SbLaS3 (room temperature) — ML-estimated band gap E_g: 1.7 eV
Cs2NaNdBr6 (room temperature) — ML-estimated band gap E_g: 4.9 eV
orthorhombic ZnCu2SnS0.8O3.2 (Pmn21) (room temperature) — ML-estimated band gap E_g: 1.0 eV
Nb3CrAgSnCl13 (room temperature) — ML-estimated band gap E_g: 1.2 eV